At the ML-r²SCAN+D3 level, amorphous S0.33Se0.31As0.3Te0.06 (remark: a learned potential made the glass) shows an estimated gap without tail states of 1.71 eV. According to ML-HSE06, amorphous Ge22As29S49 (remark: a learned potential made the glass) has an estimated gap without tail states of 2.40 eV. At the ML-HSE06 level, amorphous Se0.73As0.17Ga0.1 (remark: a learned potential made the glass) shows an estimated gap without tail states of 1.97 eV. At the ML-HSE06 level, amorphous Al0.55Si0.24Ta0.17Mg0.04O1.77 (remark: a learned potential made the glass) shows an estimated gap with tail states of 5.13 eV. According to ML-HSE06, amorphous silicon scandium tantalum aluminum oxynitride (Sc/(Si+Sc+Ta+Al) = 0.27, Ta/(Si+Sc+Ta+Al) = 0.27, Al/(Si+Sc+Ta+Al) = 0.08, N/(N+O) = 0.28) (remark: a learned potential made the glass) has an estimated gap with tail states of 3.84 eV. At the ML-r2SCAN level, amorphous Si0.51Y0.41Al0.08O1.75 (remark: a learned potential made the glass) shows an estimated gap with tail states of 4.66 eV. According to ML-HSE06, amorphous silicon titanium scandium oxynitride (Ti/(Si+Ti+Sc) = 0.08, Sc/(Si+Ti+Sc) = 0.07, N/(N+O) = 0.1) (remark: a learned potential made the glass) has an estimated gap with tail states of 3.94 eV. At the ML-r²SCAN+D3 level, amorphous As0.51Ge0.44Ga0.05 (remark: a learned potential made the glass) shows an estimated gap without tail states of 1.38 eV. According to ML-HSE06, amorphous As25Al14Se61 (remark: a learned potential made the glass) has an estimated gap without tail states of 2.26 eV. According to ML-HSE06, amorphous S0.66Sb0.34 (remark: a learned potential made the glass) has an estimated gap without tail states of 2.04 eV. According to ML-HSE06, amorphous Al62Ta25Sb13 oxide (remark: a learned potential made the glass) has an estimated gap with tail states of 4.81 eV. According to ML-r2SCAN, amorphous Si96Ti4 oxide (remark: a learned potential made the glass) has an estimated gap with tail states of 4.41 eV. According to ML-r2SCAN, amorphous Si0.83Ti0.08Mg0.04La0.05O1.94 (remark: a learned potential made the glass) has an estimated gap with tail states of 3.45 eV. According to ML-r2SCAN, amorphous Ta0.52Si0.48O2.26 (remark: a learned potential made the glass) has an estimated gap with tail states of 3.96 eV. At the ML-HSE06 level, amorphous Al63Ga37 oxynitride with 24% N (remark: a learned potential made the glass) shows an estimated gap with tail states of 3.70 eV. According to ML-HSE06, amorphous silicon yttrium oxynitride (Y/(Si+Y) = 0.09, N/(N+O) = 0.08) (remark: a learned potential made the glass) has an estimated gap with tail states of 5.19 eV.